Surrogate-model predictions

{"formula": "orthorhombic ScGe₂ (021)/cubic TiRu (111) interface", "xc": "surrogate r2SCAN+rVV10", "W_sep [J m-2]": 4.11}